# Predictions of a model fitted to DFT for known or invented materials (not simulated directly)

Fe3S [Pnma], (011) surface | ML-r2SCAN | work function Φ 4.34 eV
Ti6SbO12 [R-3, No. 148], (0001) surface plane | ML-r2SCAN | work function Φ 4.22 eV
Mg3Co4Si [I4/mmm, No. 139], (215) surface plane | ML-r2SCAN | work function Φ 3.82 eV
AgTi [C2/m], (40-1) surface | ML-r2SCAN | work function Φ 4.03 eV
Hf2Zn [I4/mmm, No. 139], (102) surface plane | ML-r2SCAN | work function Φ 3.99 eV
SrIrCu2 [Cmcm, No. 63], (170) surface plane | ML-r2SCAN | work function Φ 3.10 eV
Sc4Mo5 [Pbam, No. 55], (100) surface plane | ML-r2SCAN+rVV10 | work function Φ 3.25 eV
Hf2Eu [Cmcm, No. 63], (010) surface plane | ML-r2SCAN | work function Φ 2.57 eV
La3Ru7 [P321], (0001) surface | ML-r2SCAN | work function Φ 2.38 eV
Ti6NbIn3 [P2_1/m, No. 11], (001) surface plane | ML-r2SCAN | work function Φ 4.11 eV
Ca6TaO8 [Fm-3m], (110) surface | ML-r2SCAN | work function Φ 2.83 eV
Rh3Cu [Pm-3n], (211) surface | ML-r2SCAN | work function Φ 4.84 eV
Sc2Mg2Zn [I4/mmm, No. 139], (103) surface plane | ML-r2SCAN | work function Φ 3.67 eV
Pd3Ga2S2 [R-3m], (0001) surface | ML-r2SCAN | work function Φ 5.08 eV
Pd4Al3Ge [Im-3m, No. 229], (211) surface plane | ML-r2SCAN | work function Φ 4.64 eV
Pr4Se3S [Cmmm], (010) surface | ML-r2SCAN+rVV10 | work function Φ 2.43 eV